{"compound": "cubic MgPdPtDy", "space_group": "F4̄3m", "method": "ML-DFT-r2SCAN", "shear modulus [GPa]": 28.1}
{"compound": "monoclinic CaPd₃Sn₂", "space_group": "C2/m", "method": "ML-DFT-r2SCAN", "shear modulus [GPa]": 25.7}